Surrogate-model predictions

| compound | method | remark | work of separation [J/m²] |
|---|---|---|---|
| orthorhombic Ag2BaSnS4(100)/cubic SrF2(111) stack | estimated r2SCAN+rVV10 | - | 0.45 |
| hexagonal Pd2Ge(10-10)/orthorhombic ZnGeN2(100) stack | estimated r2SCAN+rVV10 | this method failed a lab check: work of separation | 2.22 |
| hexagonal Ru(10-10)/tetragonal Ba2ZnN2(001) stack | estimated r2SCAN+rVV10 | this method failed a lab check: work of separation | 2.7 |
| cubic Cu3Au(100)/pyrite-type PtAs2(100) stack | estimated r2SCAN+rVV10 | this method failed a lab check: work of separation | 2.49 |
| rhombohedral HgIn(10-14)/cubic SnF3(100) stack | estimated r2SCAN+rVV10 | this method failed a lab check: work of separation | 0.46 |
| B2 TiRe(100)/hexagonal Ti(10-11) stack | estimated r2SCAN+rVV10 | - | 6.37 |
| Im-3m Ta(111) on Fd-3m LaRu2(111) | estimated r2SCAN+rVV10 | - | 3.61 |
| Pm-3m RbCaF3(100) on Fd-3m Ge(100) | estimated r2SCAN+rVV10 | - | 0.44 |
| tetragonal TiSb2(112)/tetragonal Mo5Si3(101) stack | estimated r2SCAN+rVV10 | - | 2.93 |
| tetragonal TiH2(101)/cubic Ti2C(111) stack | estimated r2SCAN+rVV10 | - | 3.99 |
| Pu2C3-type Y2C3(100)/bcc K(100) stack | estimated r2SCAN+rVV10 | - | 0.71 |
| hexagonal Hf2S(0001)/rhombohedral RbPrSe2(0001) stack | estimated r2SCAN+rVV10 | this method failed a lab check: work of separation | 0.58 |